Estimated by a model fitted to DFT

crystal & symmetry & case & functional & remark & result \\
\hline
wurtzite AlN & - & complex of La replacing an Al atom and the Al vacancy & estimated HSE06 & - & binding energy (positive if they attract) (La_Al(0) + v_Al(-3) → La_Al–v_Al(-3)) 0.85 eV \\
HfO2 & Pca21 & nearest-neighbour configuration of O occupying one Hf site and the Lu-on-Hf substitution & ML-estimated HSE06 & - & binding energy with the Fermi level at the host's own trapped hole's level 0.44 eV \\
4H-SiC & - & Cr_Si + V_Si complex in the +2 charge state & ML-predicted r2SCAN & - & diffusion barrier 5.56 eV \\
ZrO2 & - & Ta(i) with charge +5, tetragonal & ML-r2SCAN & - & activation energy for migration 2.43 eV \\
θ-Al2O3 & - & W_Al substitutional defect as a nearest neighbour of a vacancy left by a missing O atom & ML-estimated HSE06 & shallow levels aren't counted & transition level above valence band (-1/-2) 6.23 eV \\
wurtzite GaN & P63mc & Ag_Ga-F_N pair & ML-predicted HSE06 & - & complex binding energy with E_F at mid-gap 2.86 eV \\
alpha-quartz SiO2 & P3221 & Na on Si's site next to Si on O's site & ML-HSE06 & shallow levels aren't counted & +3/+2 charge-state transition energy above the VBM 1.6 eV \\
zinc-blende GaAs & F-43m & 1NN complex of a single Ni interstitial with the Br-on-As substitution & ML-estimated HSE06 & - & binding energy (positive if they attract) (Fermi level at the valence band's top) -0.18 eV \\